compound	space group	functional	elastic constant (C13) [GPa]
Hf1 Pt2	P6/mmm, no. 191	ML-DFT (r2SCAN)	125
Ba4 Ir2 Pt1 Ru1	Amm2, no. 38	ML-DFT (r2SCAN)	30
Mg2TaNi3Bi3	Cc	ML-DFT (r2SCAN)	55
Au3 Sc4 Sn1	R-3m, no. 166	ML-DFT (r2SCAN)	69
Cu2ZnGeSe2S2	Pmn21	ML-DFT (r2SCAN)	48
Ba2BiHP4O14	P-1	ML-DFT (r2SCAN)	36
Nb2 V3 W4	P-3m1, no. 164	ML-DFT (r2SCAN)	187
Fe1 Ni1 S2 Ti2	I-42d, no. 122	ML-DFT (r2SCAN)	102